Formula	Symmetry	Case	Method	Remark	Result
AlAs(110) [F-43m] with an Au(100) [Fm-3m] overlayer	-	-	ML-r²SCAN+rVV10 with HSE06 band edges	this method failed a lab check	n-SBH 1.00 eV
CaScTiN3	Cc	(010) surface	ML-r²SCAN	-	IP 3.75 eV
Al3InN4	Cm, no. 8	Sn_In defect	ML-r²SCAN with HSE06 band edges	further charges may be stable	(0/+) charge transition level above the VBM 3.44 eV
Cl6MgZn2	C2/c, no. 15	-	ML-r²SCAN+rVV10	-	hole eff. mass 3.14 m0
Te6ThZr	Pm, no. 6	-	ML-HSE06	-	predicted bandgap 0.15 eV
Ca dissolved in Cu at 450 K	-	-	ML-r²SCAN	-	Gibbs free energy of grain boundary segregation -1.41 eV
Li2S4SiZn (230) surface	Pc, no. 7	from the bulk band edges	ML-HSE06	-	IP 7.08 eV
AlBiMg2Te2 (11-20) surface	P3m1, no. 156	-	ML-r²SCAN+rVV10	-	surface energy γ 0.47 J/m^2
Al35VN36	P3m1	-	ML-r²SCAN+rVV10 and PBEsol+U	-	total (electronic + ionic) dielectric constant 8.6
CoIr3V4	Pmmm, no. 47	-	ML-r²SCAN	-	shear modulus of elasticity 119 GPa
BaLaScCu2Te6Pb	P-1	-	ML-r²SCAN	-	bulk modulus B0 38.7 GPa
Al8CuFe2TaY2	P4/mmm, no. 123	-	ML-r²SCAN	-	shear modulus of elasticity 74 GPa
HfPd6Cu	P4/mmm	Hf and Cu on each other's sites, charge: 0	ML-r²SCAN	-	site-exchange energy for two neighboring atoms 0.25 eV
BiFe2LaO6	R3, no. 146	-	ML-r²SCAN+U and HSE06	-	ε_inf 5.96
HfOs on top of a-SiO2	-	-	ML-r²SCAN	a learned potential made the glass	ideal work of separation with unrelaxed surfaces 2.54 J/m^2
AuGa5Pd14Ru2	P-3, no. 147	palladium vacancy migration, path: the easiest	ML-r²SCAN on a learned potential's paths	-	diffusion barrier 0.90 eV
Ge6Ti5	Cmmm, no. 65	-	ML-r²SCAN, from the Fermi surface	-	average plasma frequency ωp 2.65 eV
C2Cr3Ir	P-6m2, no. 187	-	ML-r²SCAN	-	predicted bandgap 0.00 eV
Al7BBe4O16	P1, no. 1	-	ML-r²SCAN	-	predicted bandgap 7.13 eV
Pb7MnSn8Te16	Cm	at 300 K	ML-r²SCAN	-	lattice thermal conductivity κl in the absence of isotopic disorder 0.69 W/m·K
amorphous SiO2/HfO2 stack with an oxide layer whose cations are 75% gadolinium and 25% gallium	-	-	ML-r²SCAN	a learned potential made the glass; this method failed a lab check; the HfO2 is largely crystalline	ΔVth -0.345 V
melt-quenched amorphous Si26Sb25Ga10Te33Se6	-	-	ML-HSE06	a learned potential made the glass	predicted electronic band gap ignoring tail states 1.50 eV
melt-quenched amorphous 37Ga2O3-37TiO2-26SiO2 (mol%)	-	-	ML-r²SCAN+rVV10	a learned potential made the glass	Young's modulus of elasticity 96 GPa
Ba2Co3Si	Fmmm, no. 69	migration of the cobalt interstitial, path: the easiest	ML-r²SCAN on a learned potential's paths	-	diffusion barrier 0.76 eV